crystal  space group  case  method  migration barrier [eV]
Ca2PtGa10  I4/mmm, tetragonal  migration of the Ga interstitial, path: the easiest  ML-r²SCAN on a learned potential's paths  0.4
CN  P-6m2, hexagonal  N vacancy migration, path: the easiest  ML-r²SCAN on a learned potential's paths  1.7
BaNi2O2  I41/amd, tetragonal  migration of the Ni interstitial, ion charge: 1, path: the easiest  ML-r²SCAN on a learned potential's paths  0.6
Sr4AlTaO8  Cmmm, orthorhombic  Sr vacancy migration, ion charge: 3, path: the easiest  ML-r²SCAN on a learned potential's paths  1.9
Na2HfSi2O7  P-1, triclinic  Hf vacancy migration, ion charge: 2, path: the easiest  ML-r²SCAN on a learned potential's paths  2.6
Bi2S3  R-3m, rhombohedral  S vacancy migration, ion charge: -2, path: the easiest  ML-r²SCAN+rVV10 on a learned potential's paths  1.0
Sr2Sn  Fm-3m  Sr migration by the interstitial mechanism, charge: 2, path: the easiest  ML-r²SCAN on a learned potential's paths  0.6
Ba5(PO4)3F  P63/m  F migration by the interstitial mechanism, charge: -1, path: the easiest  ML-HSE06 on a learned potential's paths  0.1
Gd3ScTa12O36  Cm, monoclinic  migration of the Sc interstitial, ion charge: -1, path: the easiest  ML-HSE06 on a learned potential's paths  2.2
LiAlSe2  I-42d, tetragonal  Li vacancy migration, ion charge: 1, path: the easiest  ML-r²SCAN on a learned potential's paths  0.6
BaSrTiO4  I4mm  Sr migration by the vacancy mechanism, charge: 2, path: the easiest  ML-r²SCAN on a learned potential's paths  2.0
Cu2CdSiO2S2  C2, monoclinic  migration of the Cu interstitial, ion charge: 1, path: the easiest  ML-HSE06 on a learned potential's paths  0.1
YSc3Se2  C2/m, monoclinic  Se vacancy migration, path: the easiest  ML-r²SCAN on a learned potential's paths  2.1
Ir13Ge3  Pm-3m  Ir migration by the vacancy mechanism, path: the easiest  ML-r²SCAN on a learned potential's paths  2.1
Ba3Nd2Ga3O9  P21, monoclinic  Ba vacancy migration, ion charge: 1, path: the easiest  ML-HSE06 on a learned potential's paths  1.4
ZnAs2  Pna21, orthorhombic  As vacancy migration, ion charge: 2, path: the easiest  ML-r²SCAN on a learned potential's paths  1.0
RbNa3Pa4O12  P-62m, hexagonal  Rb vacancy migration, ion charge: 2, path: the easiest  ML-r²SCAN on a learned potential's paths  2.0
Tl2Se2S  Cmc21, orthorhombic  S vacancy migration, ion charge: -2, path: the easiest  ML-r²SCAN+rVV10 on a learned potential's paths  0.7
AgMg2GaS4  I-42m, tetragonal  migration of the Ag interstitial, ion charge: 1, path: the easiest  ML-HSE06 on a learned potential's paths  0.2
Na2LuTiNbO7  P-4, tetragonal  Lu vacancy migration, ion charge: 3, path: the easiest  ML-r²SCAN on a learned potential's paths  2.8
Sc5Ga3  I4/mcm, tetragonal  Ga vacancy migration, path: the easiest  ML-r²SCAN on a learned potential's paths  1.5
Na2ZrTe3  Cc, monoclinic  Na vacancy migration, ion charge: 1, path: the easiest  ML-HSE06 on a learned potential's paths  0.4
YZnGe2  I4/mmm, tetragonal  Ge vacancy migration, path: the easiest  ML-r²SCAN on a learned potential's paths  0.6
CaPtO2  P4/mbm, tetragonal  migration of the O interstitial, path: the easiest  ML-r²SCAN+U on a learned potential's paths  1.0
Nb2Ta2C3  C2/m, monoclinic  C vacancy migration, path: the easiest  ML-r²SCAN on a learned potential's paths  3.6
perovskite GdTiO3  -  migration of the O interstitial, ion charge: -2, path: the easiest  ML-HSE06 on a learned potential's paths  0.4
Ba3Ge2O7  Cmcm, orthorhombic  migration of the Ba interstitial, ion charge: 2, path: the easiest  ML-r²SCAN on a learned potential's paths  0.7
Ga2S3  R-3c, rhombohedral  S vacancy migration, ion charge: -2, path: the easiest  ML-r²SCAN on a learned potential's paths  1.0
SrCu2O4  I41/a, tetragonal  O vacancy migration, ion charge: -2, path: the easiest  ML-HSE06 on a learned potential's paths  1.3
chalcopyrite MgSnSb2  -  migration of the Mg interstitial, ion charge: 2, path: the easiest  ML-r²SCAN on a learned potential's paths  0.6
H2ZnGeS4  I-4, tetragonal  H vacancy migration, ion charge: 1, path: the easiest  ML-HSE06 on a learned potential's paths  0.9
MgSiP2  P-4m2, tetragonal  migration of the Si interstitial, ion charge: 2, path: the easiest  ML-r²SCAN+rVV10 on a learned potential's paths  0.8